ML estimates for possibly hypothetical materials (not first-principles results)

Y(SeH)3 [P63/m, no. 176] / ML-r2SCAN / electron effective mass: 0.70 electron masses
C11F11NO3Cr2 [P-1, no. 2] / ML-r2SCAN+rVV10 / electron effective mass: 10.0 electron masses
C19H10BrCl3O [P-1] / ML-r2SCAN+rVV10 / electron effective mass: 5.7 electron masses
K2VHF6 [P1, no. 1] / ML-r2SCAN / electron effective mass: 38 electron masses
CaLu6O4(AsO4)4 [P-1] / ML-r2SCAN / electron effective mass: 0.51 electron masses
ordered Ca2TaMo0.5W0.5N5 [Cmc21, no. 36] / ML-r2SCAN / electron effective mass: 1.34 electron masses
ZnSnGe2O6 [C2/c, no. 15] / ML-r2SCAN / electron effective mass: 1.13 electron masses
CuIn5Te4S4 [P-42m] / ML-r2SCAN+rVV10 / electron effective mass: 0.156 electron masses
ordered LiSn0.5Ge0.5S2 [C2/c, no. 15] / ML-r2SCAN / electron effective mass: 0.57 electron masses
PdSe4S2Br2 [P-1, no. 2] / ML-HSE06 with spin-orbit coupling where it matters / electron effective mass: 0.94 electron masses
RbKWS4 [P21/m, no. 11] / ML-r2SCAN+rVV10 / electron effective mass: 1.48 electron masses
Nd4GaSnSe7 [Pm, no. 6] / ML-r2SCAN+rVV10 / electron effective mass: 0.64 electron masses